Neural-network predictions

We ran ML-r²SCAN on amorphous Fe81B14N5 (remark: a learned potential made the glass) and found that its energy of formation from the elements is 0.04 eV atom⁻¹.
We ran ML-r2SCAN+rVV10 on the HfTe3 homobilayer (remark: this method failed a lab check) and found that its work of separation W_sep is 0.381 J m-2.
When Mn in dilute solid solution in body-centered cubic tungsten is calculated with ML-r²SCAN, the solution enthalpy referenced to the pure solute element is 0.63 eV.
We ran ML-r²SCAN on Ac6Si2ON (Fm-3m) and found that its predicted band gap is 0.00 eV.